Estimates for ideal, clean interfaces

Crystal & Theory & Remark & Work of separation [J/m2] \\
\hline
film of hexagonal MgB$_2$(10$\bar{1}$0) on hexagonal Dy(0001) & ML-r²SCAN+rVV10 & - & 4.43 \\
film of rhombohedral Sb$_2$Te$_3$(0001) on tetragonal Ba$_4$As$_2$O(110) & ML-r²SCAN+rVV10 & - & 0.43 \\
film of tetragonal MgF$_2$(100) on tetragonal Rb$_2$CaH$_4$(001) & ML-r²SCAN+rVV10 & - & 0.29 \\
P6/mmm YCu5(10-10) on P6/mmm VB2(10-11) & ML-r²SCAN+rVV10 & - & 3.01 \\
film of orthorhombic LaScO$_3$(100) on orthorhombic LaInO$_3$(100) & ML-r²SCAN+rVV10 & - & 2.78 \\
film of monoclinic Co$_2$Al$_9$(001) on cubic BeSe(110) & ML-r²SCAN+rVV10 & this method failed a lab check: work of separation & 0.8 \\
film of hexagonal AlB$_2$(0001) on body-centered cubic K(110) & ML-r²SCAN+rVV10 & - & 1.32 \\
Cmcm Zr3AlN(001) on P63mc MoN(11-20) & ML-r²SCAN+rVV10 & - & 3.76 \\
film of tetragonal Si$_3$Ge(112) [diamond structure (110)] on orthorhombic RuSb$_2$(110) & ML-r²SCAN+rVV10 & - & 1.58 \\
Im-3m Na(110) on Cmcm BaPd(010) & ML-r²SCAN+rVV10 & - & 0.46 \\
film of hexagonal Be(0001) on cubic SiGe(110) & ML-r²SCAN+rVV10 & this method failed a lab check: work of separation & 2.09 \\
film of tetragonal Ti$_5$Si$_4$(101) on m-LaVO$_4$(001) & ML-r²SCAN+rVV10 & this method failed a lab check: work of separation & 1.34 \\
film of cubic AlAs(110) on tetragonal CuAlSe$_2$(103) & ML-r²SCAN+rVV10 & - & 0.71 \\
film of rhombohedral NaTmS$_2$(0001) on triclinic Mg$_2$V$_2$O$_7$(001) & ML-r²SCAN+rVV10 & - & 0.57 \\
film of L12 PaIr$_3$(100) on tetragonal PbTiO$_3$(100) & ML-r²SCAN+rVV10 & this method failed a lab check: work of separation & 3 \\
P63/mmc Zr3Al3C5(0001) on I-42d CdSnAs2(110) & ML-r²SCAN+rVV10 & this method failed a lab check: work of separation & 1.73 \\